Estimates for ideal, clean interfaces

formula, functional, remark, interface separation energy [J/m2]
Cmcm ZrTe5(010)/P6/mmm VB2(10-11), surrogate r2SCAN+rVV10, -, 0.7
P63/mmc Cr2AlC(0001)/P3121 AlPO4(10-10), surrogate r2SCAN+rVV10, this method failed a lab check: work of separation, 0.91
I4/mmm Sr2ZnN2(110)/Fm-3m MgSe(100), surrogate r2SCAN+rVV10, -, 0.68
P6222 TaGe2(10-11)/P63/mmc NiSb(10-11), surrogate r2SCAN+rVV10, -, 2.37
C2/m Ga2O3(100)/Fm-3m GeTe(100), surrogate r2SCAN+rVV10, -, 0.42
P4/mmm BaNb4O6(100) on I4/mmm WSi2(001), surrogate r2SCAN+rVV10, -, 2.73
P-421c Pd4S(100) on Fm-3m Rh(100), surrogate r2SCAN+rVV10, -, 4.17
P-6m2 MoP(10-10)/Fm-3m PaN(100), surrogate r2SCAN+rVV10, -, 2.95
Fm-3m DyH2(111)/Pm-3m CuAu3(111), surrogate r2SCAN+rVV10, -, 2.34
P6/mmm TiB2(0001)/Fd-3m LuRh2(111), surrogate r2SCAN+rVV10, -, 5.93
Fm-3m CoSi2(111) on R-3m Ba3As2O8(0001), surrogate r2SCAN+rVV10, this method failed a lab check: work of separation, 0.51
R-3m AgScO2(01-12)/R-3m RbTmS2(10-11), surrogate r2SCAN+rVV10, -, 0.69
P-3m1 TiTe2(0001) on Imma Ca3GeO(110), surrogate r2SCAN+rVV10, this method failed a lab check: work of separation, 1.07
Pnma CaSnO3(010)/I-42d AgGaSe2(101), surrogate r2SCAN+rVV10, -, 0.6
Pmmn TaNi3(100) on Cmcm CaTi2O4(010), surrogate r2SCAN+rVV10, -, 2.56
P63/mmc NiSb(10-11)/Fm-3m NaBr(100), surrogate r2SCAN+rVV10, this method failed a lab check: work of separation, 0.57